Approximate values: calculated results with some random noise added.

Applied to the Si/Si₀.₇₅Ge₀.₂₅(001) heterostructure with Be replacing an interfacial Ge or Si atom (1.66·10¹⁴ at./cm²) (remark: the alloy is an ordered stand-in), approximate hybrid DFT (HSE06) gives the ΔE vs. main interface site (Si site, 3rd atomic layer of Si₀.₇₅Ge₀.₂₅) as about 0.0 eV.
The value we adopt for the approximate DFT (r2SCAN) site energy when replacing germanium in the second atomic layer of Si₀.₇₅Ge₀.₂₅, with the main interface site taken as zero of S in place of Ge or Si at the interface of Si0.75Ge0.25 on Si(001) (1.69×10¹⁴ per cm²) (remark: the alloy is an ordered stand-in) is 0.0 eV.
When substitutional Be on Ge or Si sites at the Ge/Si(001) interface (1.69·10¹⁴ at./cm²) is treated with approximate DFT (r2SCAN), the energy for Si-site substitution in the third atomic layer of Si with respect to the main interfacial site is 0.84 eV.
Approximate DFT (r2SCAN) energy for Si-site substitution in the second atomic layer of Si with respect to the main interfacial site for lead occupying Ge or Si lattice sites at the interface of Si₀.₇₅Ge₀.₂₅ on (001)-oriented silicon (1.69·10¹⁴ at./cm²) (remark: the alloy is an ordered stand-in): 0.0 eV.
In this work, the energy at the Ga site in bulk GaAs relative to the main interface site for Cd in place of Al or Ga at the interface of AlAs on GaAs(001) (1.56×10¹⁴ per cm²) at the approximate DFT (r2SCAN) level is -0.03 eV.
The ΔE vs. main interface site (P site, 3rd atomic layer of In₀.₅Ga₀.₅P) obtained with approximate hybrid DFT (HSE06) for Bi incorporated on the P sublattice at the In₀.₅Al₀.₅P-on-In₀.₅Ga₀.₅P(001) interface (1.55·10¹⁴ at./cm²) is about -0.03 eV.
For the E_rel of an interstitial in the Si₀.₇₅Ge₀.₂₅ interior vs. the main interface site of nitrogen occupying Ge or Si lattice sites at the interface of Si₀.₇₅Ge₀.₂₅ on (001)-oriented silicon (1.69·10¹⁴ at./cm²) (remark: another sort of site lies lower; the alloy is an ordered stand-in; a nearly equal site gives another shift), approximate DFT (r2SCAN) yields about -0.29 eV.
For the impurity energy on the As sublattice in the first atomic plane of In₀.₂₅Ga₀.₇₅As, referenced to the principal interfacial site of N incorporated on the As sublattice at the In₀.₂₅Ga₀.₇₅As-on-GaAs(001) interface (1.56·10¹⁴ at./cm²), approximate hybrid DFT (HSE06) yields about 0.01 eV.
Turning to Be in place of Al or Ga at the interface of Al0.5Ga0.5As on GaAs(001) (1.56×10¹⁴ per cm²), the approximate DFT (r2SCAN) energy at the Ga site in bulk Al₀.₅Ga₀.₅As relative to the main interface site amounts to 0.24 eV.
For nitrogen replacing germanium or silicon at the interface of Si₀.₅Ge₀.₅ grown on (001)-oriented germanium (1.55·10¹⁴ at./cm²) (remark: another sort of site lies lower; the alloy is an ordered stand-in), the energy on the substitutional site in the interior of Ge relative to the main interface site expected from approximate hybrid DFT (HSE06) is 0.52 eV.
According to approximate DFT (r2SCAN), the substitutional dopant energy in the sixth silicon atomic layer from the interface, referenced to the primary interface site for nitrogen occupying Ge or Si lattice sites at the interface of Si₀.₅Ge₀.₅ on (001)-oriented silicon (1.69·10¹⁴ at./cm²) (remark: another sort of site lies lower; the alloy is an ordered stand-in) equals about 0.19 eV.
System: a substitutional B impurity (Ga or In site) at the In₀.₅Ga₀.₅As/InP(001) interface (1.43·10¹⁴ at./cm²); functional: approximate DFT (r2SCAN); energy for In-site substitution in the seventh InP atomic plane with respect to the main interfacial site: 0.2 eV.
With exchange and correlation described by approximate hybrid DFT (HSE06), the energy at an interstitial site in the interface with respect to the main interfacial site for sulfur replacing germanium or silicon at the interface of Si₀.₅Ge₀.₅ grown on (001)-oriented germanium (1.55·10¹⁴ at./cm²) (remark: the alloy is an ordered stand-in) is -0.16 eV.
This section concerns B substituting for Al, Ga or In at the In₀.₅Al₀.₅As/In₀.₅Ga₀.₅As(001) interface (1.44·10¹⁴ at./cm²), whose impurity energy on the Al sublattice in the first atomic plane of In₀.₅Al₀.₅As, referenced to the principal interfacial site in approximate DFT (r2SCAN) is about -0.03 eV.
The ΔE vs. main interface site (As site, 3rd atomic layer of GaAs) obtained with approximate DFT (r2SCAN) for O incorporated on the As sublattice at the AlAs-on-GaAs(001) interface (1.56·10¹⁴ at./cm²) (remark: a nearly equal site gives another shift) is about 1.07 eV.
At the approximate DFT (r2SCAN) level, the energy for Ga-site substitution in the seventh GaAs atomic plane with respect to the main interfacial site for Cd in place of Al or Ga at the interface of Al0.25Ga0.75As on GaAs(001) (1.56×10¹⁴ per cm²) is about 0.04 eV.
System: F in an interfacial interstitial site of the Ge-on-Si(110) heterostructure (1.59·10¹⁴ at./cm²); functional: approximate DFT (r2SCAN); energy at an interstitial site in the interface with respect to the main interfacial site: 0.0 eV.
